Estimates for ideal, clean interfaces

Within ML-predicted r²SCAN+rVV10, Im-3m Li(111) on I41/amd Mo2N(001) is found to have a work of separation of 2.14 J/m2. P-3m1 Ta2C(0001) on P6422 TaSi2(0001) was studied in ML-predicted r²SCAN+rVV10, where its work of separation equals 5.31 J/m2. Zr5Te6 (11-20) on a KTbS2 (0001) substrate was studied in ML-predicted r²SCAN+rVV10 (remark: this method failed a lab check: work of separation), where its work of separation equals 0.37 J/m2. P6/mmm LaGa2(10-12) on Pm-3m CsPbBr3(100) was studied in ML-predicted r²SCAN+rVV10 (remark: this method failed a lab check: work of separation), where its work of separation equals 1.29 J/m2. ZnF2 (100) on a ZrSiO4 (110) substrate was studied in ML-predicted r²SCAN+rVV10, where its work of separation equals 1.98 J/m2. Within ML-predicted r²SCAN+rVV10, Cu (110) on a Zr3GeO8 (101) substrate (remark: this method failed a lab check: work of separation) is found to have a work of separation of 1.49 J/m2. Within ML-predicted r²SCAN+rVV10, V2AlC (0001) on a MgCu2 (111) substrate is found to have a work of separation of 4.46 J/m2. Within ML-predicted r²SCAN+rVV10, Zr3Te (100) on an Ag (100) substrate is found to have a work of separation of 2.03 J/m2. I41/amd YSi2(103) on Fm-3m Pd(110) was studied in ML-predicted r²SCAN+rVV10, where its work of separation equals 4.13 J/m2. Co2B (110) on a PdGe (101) substrate was studied in ML-predicted r²SCAN+rVV10, where its work of separation equals 4.15 J/m2. Fd-3m LiZn(110) on R-3m SrCN2(11-20) was studied in ML-predicted r²SCAN+rVV10 (remark: this method failed a lab check: work of separation), where its work of separation equals 1.05 J/m2. Within ML-predicted r²SCAN+rVV10, P-3m1 Ti2O(01-11) on P21/c Ca3WO6(001) (remark: this method failed a lab check: work of separation) is found to have a work of separation of 2.42 J/m2. I4/mmm TiH2(101) on P63mc AlN(0001)A was studied in ML-predicted r²SCAN+rVV10 (remark: this method failed a lab check: work of separation), where its work of separation equals 2.9 J/m2. Pm-3n Nb3Pt(110) on Fmmm Cs2P3(001) was studied in ML-predicted r²SCAN+rVV10 (remark: this method failed a lab check: work of separation), where its work of separation equals 0.63 J/m2. Within ML-predicted r²SCAN+rVV10, Fd-3m Ge(100) on F-43m ZnSe(100) is found to have a work of separation of 1.24 J/m2. Within ML-predicted r²SCAN+rVV10, I4/mcm KN3(100) on I41/amd YVO4(100) is found to have a work of separation of 0.91 J/m2. Fm-3m Ar(111) on R-3c Al2O3(0001) was studied in ML-predicted r²SCAN+rVV10, where its work of separation equals 0.2 J/m2. Within ML-predicted r²SCAN+rVV10, BaF2 (110) on an AgInSe2 (101) substrate is found to have a work of separation of 0.45 J/m2. Ta (110) on a Ta6S (001) substrate was studied in ML-predicted r²SCAN+rVV10, where its work of separation equals 4.38 J/m2. Within ML-predicted r²SCAN+rVV10, CoPt (101) on a SrF2 (111) substrate (remark: this method failed a lab check: work of separation) is found to have a work of separation of 0.48 J/m2. Within ML-predicted r²SCAN+rVV10, Y2C (10-14) on a HgPo (110) substrate is found to have a work of separation of 2.42 J/m2. Within ML-predicted r²SCAN+rVV10, R-3m MoB2(01-12) on Pnma MoGe2(001) is found to have a work of separation of 3.38 J/m2. Ag (110) on an AlAsO4 (10-12) substrate was studied in ML-predicted r²SCAN+rVV10 (remark: this method failed a lab check: work of separation), where its work of separation equals 1.87 J/m2. Within ML-predicted r²SCAN+rVV10, Mo3Si (111) on an Ir4Si5 (001) substrate is found to have a work of separation of 4.72 J/m2. LaSn3 (100) on a LaSe (100) substrate was studied in ML-predicted r²SCAN+rVV10, where its work of separation equals 1.43 J/m2. BaMg2Sb2 (0001) on a Sc2S3 (001) substrate was studied in ML-predicted r²SCAN+rVV10, where its work of separation equals 0.72 J/m2. I4/mcm W5Si3(100) on P213 RuGe(100) was studied in ML-predicted r²SCAN+rVV10 (remark: this method failed a lab check: work of separation), where its work of separation equals 3.38 J/m2. YB2 (11-20) on an AgGaTe2 (101) substrate was studied in ML-predicted r²SCAN+rVV10 (remark: this method failed a lab check: work of separation), where its work of separation equals 1.57 J/m2. Bi3Se4 (0001) on a BaHBr (001) substrate was studied in ML-predicted r²SCAN+rVV10 (remark: this method failed a lab check: work of separation), where its work of separation equals 0.21 J/m2. Within ML-predicted r²SCAN+rVV10, NbAs (001) on a ThN (100) substrate is found to have a work of separation of 2.5 J/m2. Pd4Se (100) on a CoSn2 (110) substrate was studied in ML-predicted r²SCAN+rVV10, where its work of separation equals 3.07 J/m2. TaSe3 (10-2) on a Mo3Ge (100) substrate was studied in ML-predicted r²SCAN+rVV10, where its work of separation equals 2.17 J/m2.